ML estimates for known or invented materials (not calculations)

compound  method  interfacial energy per unit area (γ_int) [J/m^2]
Nb3In on Si(110), with segregated Pt  ML-DFT (r2SCAN)  -0.32
TiPt8 on a GaAs(100) substrate  ML-DFT (r2SCAN)  0.20
TaC on F-terminated diamond(111)  ML-DFT (r2SCAN)  -3.40
ZrNi3 on a ZnS(001) substrate  ML-DFT (r2SCAN)  0.52
MnSi on an AlGaAs2(110) substrate  ML-DFT (r2SCAN)  2.24
Yb3Ge5 on a Si(100) substrate  ML-DFT (r2SCAN)  0.76
CoIn2 on a H-terminated diamond(110) substrate  ML-DFT (r2SCAN)  -0.34
Ba on a ZnTe(001) substrate  ML-DFT (r2SCAN)  -3.83